ML estimates for materials that may not exist (not first-principles results).

We ran ML-HSE06 hybrid DFT on the (11-20) surface of BSO4F (P3) (from the bulk band edges) and found that its ionization potential is 10.93 eV.

We ran ML-r2SCAN meta-GGA on GaInRuO6 (P-31c, #163) and found that its plasma frequency is 1.35 eV.